Machine-learning estimates, not calculations

When Ta occupying one Cu site as a nearest neighbour of the Mo_Cu substitutional defect in Cu2O (space group Pn-3m) is calculated with ML-estimated HSE06, the binding energy at E_F = the valence band's top is -0.86 eV.
We ran surrogate HSE06 on the Sc_Mg-N_i pair in periclase (MgO) and found that its pair binding energy (Sc_Mg(+1) + N_i(+2) → Sc_Mg–N_i(+3)) is -0.93 eV.
We ran estimated HSE06 on Fe on Al's site next to Ge on Al's site in α-Al2O3 and found that its binding energy of the pair in charge state -2 is -0.19 eV.
We ran surrogate HSE06 hybrid DFT on C incorporated on the P sublattice next to interstitial vanadium in indium phosphide and found that its binding energy E<sub>b</sub> for Fermi energy at the conduction band edge (energy cost of separating the pair) is 0.67 eV.
We ran ML-predicted HSE06 on interstitial C next to interstitial H in bixbyite In2O3 and found that its pair binding energy (C_i(+4) + H_i(+1) → C_i–H_i(+5)) is -1.04 eV.
We ran estimated HSE06 on a single Y atom replacing In paired with the Fe interstitial at nearest-neighbour distance in CuAu-type InGaAs2 (an ordered alloy) and found that its pair binding energy for a Fermi level at the conduction band's bottom is 0.14 eV.
We ran estimated HSE06 on one K atom in an interstitial position next to Cd occupying one Zn site in zinc-blende ZnTe and found that its binding energy with the Fermi level at the conduction band's bottom is 0.12 eV.
We ran ML-estimated HSE06 on Mg at a site normally held by Ti in the first coordination shell of the Na interstitial in anatase TiO2 (space group I41/amd) and found that its Fermi-level-dependent binding energy at mid-gap is 0.36 eV.
When interstitial hydrogen beside gallium at an aluminum site in wurtzite AlN is calculated with ML-predicted HSE06, the pair binding energy for a Fermi level at the conduction band's bottom is 0.06 eV.
When interstitial Mn next to interstitial Mn in diamond cubic Si (space group Fd-3m) is calculated with ML-HSE06, the defect-pair binding energy for Mn_i(+1) + Mn_i(+1) → Mn_i–Mn_i(+2) is 0.77 eV.
We ran ML-estimated HSE06 on oxygen in place of one silicon atom next to interstitial lithium in SiGe, ordered as zinc blende (the real alloy is random) and found that its binding energy for O_Si(-1) + Li_i(+1) → O_Si–Li_i(0) is 1.14 eV.
When In on Hf's site next to Y on Hf's site in monoclinic HfO2 (space group P21/c) is calculated with ML-HSE06, the defect-pair binding energy for In_Hf(+1) + Y_Hf(0) → In_Hf–Y_Hf(+1) is 0.99 eV.